Estimates, from a fitted model

# ML-estimated static dielectric constant ε_s
BaCu2Mo3S3O19, 10.0
Ba2P2Se7, 10.0
Bi0.37Y0.63VO4, 21.7
Sr4YB3O10, 10.5
Ba1.92Nd0.0384La0.0016Ce0.04MgGe2O7, 8.8
Hf2PbSe5, 36.3
K3Bi2Br9, 13.1
CsNd6TaSi4O20, 13.5
Sr2GdNbO6, 31.6
La2Tb2Ti3O12, 46.4
ErMnF3, 9.8
Nd3BMoO9, 16.0
GePb2Se2O10, 25.1
CrRe2O9, 6.6
Sr2O3, 12.1
CoMnO2, 14.8